Estimated by a model fitted to DFT

- α-quartz silica, interstitial vanadium diffusion, charge state 0: surrogate r²SCAN migration barrier 0.79 eV
- ZrSiO4 (space group I41/amd), Hf migration by the interstitial mechanism, zircon-type, charge +4: ML-HSE06 migration barrier 1.13 eV
- zircon-type hafnium silicate, interstitial palladium (Pd<sub>i</sub>) diffusion, charge state +1: ML-estimated HSE06 migration barrier 0.52 eV
- aluminum nitride, interstitial barium (Ba<sub>i</sub>) diffusion, charge state +2: ML-estimated r²SCAN migration barrier 1.23 eV
- tetragonal zirconium dioxide, zinc–vacancy pair moving on the zirconium sublattice, charge state -6: surrogate r²SCAN migration barrier 2.54 eV
- bulk 2H-molybdenum disulphide, interstitial fluorine (F<sub>i</sub>) diffusion, charge state +1: ML-HSE06 migration barrier 1.64 eV
- θ-aluminum oxide, silicon–vacancy pair moving on the oxygen sublattice, charge state 0: estimated r²SCAN migration barrier 3.29 eV
- In2O3 (space group Ia-3), Sb migration by the interstitial mechanism, bixbyite, charge +1: ML-estimated r²SCAN migration barrier 1.13 eV
- Si (space group Fd-3m), Pt migration by the interstitial mechanism, diamond-cubic, charge +1: ML-predicted r²SCAN migration barrier 0.3 eV
- 3C-silicon carbide, chromium–vacancy pair moving on the silicon sublattice, charge state +1: estimated r²SCAN migration barrier 5.66 eV
- bixbyite yttria, interstitial titanium (Ti<sub>i</sub>) diffusion, charge state +1: ML-predicted HSE06 migration barrier 1.93 eV
- rhombohedral yttrium oxyfluoride, interstitial arsenic (As<sub>i</sub>) diffusion, charge state +3: ML-predicted HSE06 migration barrier 1.83 eV